Estimates from a network trained on simulations for known or invented materials (not calculations)

NbNi3/InAlAs2(001); ML-r²SCAN with HSE06 band edges (remark: this method failed a lab check); electron barrier: 0.62 eV
TiNi/6H-SiC(0001); ML-r²SCAN with HSE06 band edges (remark: this method failed a lab check); electron barrier: 0.83 eV
LaZn4/diamond(100); ML-r²SCAN with HSE06 band edges (remark: this method failed a lab check); electron barrier: 4.37 eV
AuPb2/CdSe(000-1); ML-r²SCAN with HSE06 band edges (remark: this method failed a lab check); electron barrier: 0.14 eV
Ni2Ga3/3C-SiC(110); ML-r²SCAN with HSE06 band edges (remark: this method failed a lab check); electron barrier: 0.73 eV
Rh2Sn/AlGaN2(000-1); ML-r²SCAN with HSE06 band edges (remark: this method failed a lab check); electron barrier: 2.75 eV
V3Ir/AlN(0001); ML-r²SCAN with HSE06 band edges (remark: this method failed a lab check); electron barrier: 2.63 eV
Ti3Sb on InAlAs2(001); ML-r²SCAN with HSE06 band edges (remark: this method failed a lab check); electron barrier: 0.48 eV